Estimated by a model fitted to DFT

Formula & Symmetry & System & Functional & Result \\
\hline
monoclinic ZrO2 & - & 1NN complex of a single Mg atom replacing Zr with a single S atom replacing O & ML-HSE06 & binding energy (positive if they attract) (Mg_Zr(-2) + S_O(0) → Mg_Zr–S_O(-2)) 0.76 eV \\
c-Si & - & one Se atom in place of a host Si atom paired with interstitial Co at nearest-neighbour distance & surrogate HSE06 & Fermi-level-dependent binding energy at mid-gap 0.23 eV \\
diamond-cubic Ge & Fd-3m & Ti-on-Ge substitution with interstitial Li as its nearest neighbour & ML-estimated HSE06 & binding energy (positive if they attract) (Ti_Ge(0) + Li_i(+1) → Ti_Ge–Li_i(+1)) 0.11 eV \\
wurtzite ZnO & - & Ga_O-Si_Zn complex & ML-predicted HSE06 & fixed-charge binding energy (q = +5) -2 eV \\
4H-SiC & - & selenium at a silicon site beside chromium substituting for silicon & ML-predicted HSE06 & pair binding energy (Cr_Si(0) + Se_Si(+2) → Cr_Si–Se_Si(+2)) 0.18 eV \\
zinc-blende GaAs & - & complex of In at a Ga site and a Ni interstitial & ML-estimated HSE06 & complex binding energy, In_Ga(0) + Ni_i(0) → In_Ga–Ni_i(0) 0.08 eV \\
bulk 2H-WS2 & - & one Co atom in an interstitial position paired with Se on the S sublattice at nearest-neighbour distance & ML-HSE06 & complex binding energy with E_F at the valence band's top -0.08 eV \\
crystalline InGaZnO4, with Ga and Zn ordered in rows & - & first-neighbour pair formed by a single Se atom replacing O and one Hf atom in place of a host In atom & estimated HSE06 & neutral complex dissociation energy -0.08 eV \\
cubic BN & - & Ag_B substitution next to a Li_i interstitial & surrogate HSE06 & binding energy at E_F = mid-gap 2.58 eV \\
hexagonal La2O3 & P-3m1 & one Al atom in place of a host La atom in the first coordination shell of substitutional La on the O site & estimated HSE06 & binding energy (positive if they attract) (between neutral defects) 1.69 eV \\
rutile SnO2 & - & nearest-neighbor pair of interstitial H and a Si_Sn substitution & ML-estimated HSE06 & binding energy (positive if they attract) (Si_Sn(0) + H_i(+1) → Si_Sn–H_i(+1)) 0.49 eV \\
zinc-blende ZnSe & - & C at an interstitial site and B at a site normally held by Zn side by side & estimated HSE06 & binding energy (positive if they attract) (B_Zn(+1) + C_i(+1) → B_Zn–C_i(+2)) 0.58 eV \\
wurtzite GaN & - & first-neighbour pair formed by substitutional B on the Ga site and the Hf-on-Ga substitution & ML-HSE06 & binding energy evaluated at the valence band's top 0.11 eV \\
θ-Al2O3 & - & vacancy of Al next to interstitial Li & ML-HSE06 & binding energy of the -2 complex 3.39 eV \\
2H-MoS2 & P63/mmc & Ga_Mo substitutional defect as a nearest neighbour of F at a site normally held by S & ML-predicted HSE06 & fixed-charge binding energy for F_S(0) + Ga_Mo(-2) → F_S–Ga_Mo(-2) 1.6 eV \\
rhombohedral LaAlO3 & R-3c & Sc on La's site next to Sn on La's site & ML-estimated HSE06 & binding energy when E_F lies at mid-gap 0.13 eV \\
tetragonal SrTiO3 & I4/mcm & Cu_i-Fe_i pair & ML-estimated HSE06 & fixed-charge binding energy (q = +6) -0.16 eV \\
HfZrO4 & Pc & Ge replacing a Hf atom beside Fe replacing a Hf atom, an ordered alloy & ML-predicted HSE06 & complex binding energy for total charge -1 0.13 eV \\
In0.5Ga0.5As, with In and Ga in alternate (001) planes (the real alloy is mostly random) & - & Zn at a Ga site beside Al substituting for Ga & ML-estimated HSE06 & binding energy at E_F = the conduction band's bottom -0.02 eV \\
β-Ga2O3 & - & Mg_Ga substitution next to an extra, interstitial Co atom & ML-HSE06 & pair binding energy (Mg_Ga(-1) + Co_i(+2) → Mg_Ga–Co_i(+1)) 1.11 eV \\
hafnon, HfSiO4 & - & F on O's site next to In on Si's site & ML-HSE06 & binding energy (attraction positive) for F_O(+1) + In_Si(-1) → F_O–In_Si(0) 1.16 eV \\
monoclinic HfO2 & - & In on the Hf sublattice adjacent to a vacant Hf site & ML-HSE06 & pair binding energy at total charge -3 0.08 eV \\
B3 AlAs & - & one Fe atom in an interstitial position and an extra Fe atom between lattice sites side by side & ML-HSE06 & binding energy for Fe_i(+1) + Fe_i(+1) → Fe_i–Fe_i(+2) 0 eV \\
beta-Si3N4 & P63/m & In_Si-Si_N pair & surrogate HSE06 & complex binding energy, In_Si(-1) + Si_N(-1) → In_Si–Si_N(-2) -0.49 eV \\